Surrogate-model predictions

{"formula": "monoclinic ZrO2", "case": "S on the O sublattice and the H_i defect on neighbouring sites", "xc": "surrogate HSE06", "neutral binding energy [eV]": 0.34}
{"formula": "diamond cubic Si", "case": "Pd on the Si sublattice next to one Fe atom in an interstitial position", "xc": "ML-HSE06", "remark": "shallow levels aren't counted", "thermodynamic charge transition level (+1/0) from the valence band [eV]": 0.46}
{"formula": "Hf0.5Zr0.5O2 in hafnia's polar orthorhombic form, with Hf and Zr in alternate (001) planes", "case": "single Ga atom replacing O directly beside substitutional Ta on the Hf site", "xc": "surrogate HSE06", "binding energy evaluated at mid-gap [eV]": 0.45}
{"formula": "zinc-blende BN", "case": "Si-on-B substitution next to the Cl interstitial", "xc": "ML-predicted HSE06", "binding energy of the pair in charge state +1 [eV]": 0.37}